Surrogate-model predictions

With ML-estimated HSE06, we obtain for Al on In's site next to Re on In's site in bixbyite In2O3 (remark: shallow levels aren't counted) a (+2/+1) level measured from the valence band maximum of 2.32 eV.
Calculations on Si on the Ge sublattice paired with substitutional Be on the Ge site at nearest-neighbour distance in rutile GeO2 with estimated HSE06 (remark: shallow levels aren't counted) yield a ε(-1/-2) referenced to the valence band edge of 1.43 eV.
With estimated HSE06, we obtain for the Be_Ga-Mn_i complex in wurtzite GaN (space group P63mc) (remark: shallow levels aren't counted) a +2/+1 level relative to the VBM of 1.4 eV.
Calculations on one Al atom in place of a host C atom directly beside a single Nb atom replacing C in diamond (C) with ML-estimated HSE06 (remark: shallow levels aren't counted) yield a ε(+1/0) referenced to the valence band edge of 1.38 eV.
With ML-predicted HSE06, we obtain for a Cu atom occupying a Be site paired with Sb at a Be site in wurtzite BeO (remark: shallow levels aren't counted) a +1/0 thermodynamic level (from VBM) of 3.76 eV.
Calculations on a complex of one Y atom in place of a host Hf atom and the In-on-Hf substitution at nearest-neighbour separation in monoclinic HfO2 with surrogate HSE06 (remark: shallow levels aren't counted) yield a transition level above valence band (0/-2) of 1.13 eV.
With estimated HSE06, we obtain for the nearest-neighbour pair of a vacancy left by a missing Ga atom and the C_i defect in zinc-blende GaSb (space group F-43m) (remark: shallow levels aren't counted) a thermodynamic charge transition level (+1/-1) from the valence band of 0.21 eV.
With surrogate HSE06, we obtain for substitutional C on the Zr site as a nearest neighbour of interstitial Mn in monoclinic ZrO2 (space group P21/c) (remark: shallow levels aren't counted) a location of ε(+3/+2) above the valence band edge of 2.12 eV.
Calculations on the Nb-on-Ga substitution next to an extra N atom between lattice sites in monoclinic Ga2O3 with ML-HSE06 (remark: shallow levels aren't counted) yield a transition level above valence band (0/-1) of 4.04 eV.
With ML-predicted HSE06, we obtain for Al on In's site next to Mg on Ga's site in crystalline InGaZnO4, with Ga and Zn ordered in rows (remark: shallow levels aren't counted) a transition level above valence band (0/-1) of 0.54 eV.
With surrogate HSE06, we obtain for a complex of Al substituting for Ti and an extra, interstitial K atom in anatase TiO2 (space group I41/amd) (remark: shallow levels aren't counted) a +1/0 charge-state transition energy above the VBM of 0.69 eV.
With ML-estimated HSE06, we obtain for Si on Mo's site next to Sr on Mo's site in bulk 2H-MoS2 (remark: shallow levels aren't counted) a -1/-2 level, VBM-referenced of 0.66 eV.
Calculations on the nearest-neighbour pair of a single In atom replacing C and an empty C lattice site in 4H-SiC with surrogate HSE06 (remark: shallow levels aren't counted) yield a transition level above valence band (+1/0) of 1.92 eV.
With ML-estimated HSE06, we obtain for Re on Al's site next to interstitial Cr in wurtzite AlN (remark: shallow levels aren't counted) a position of the +1/0 level above the VBM of 3.51 eV.
Calculations on the B_Sn-I_O pair in α-SnO (space group P4/nmm) with ML-predicted HSE06 (remark: shallow levels aren't counted) yield a ε(+2/+1) − E_V of 0.1 eV.
With ML-predicted HSE06, we obtain for a complex of Zr on the Si sublattice and Ti at a site normally held by Si at nearest-neighbour separation in beta-Si3N4 (remark: shallow levels aren't counted) a 0/-1 charge-state transition energy above the VBM of 3.48 eV.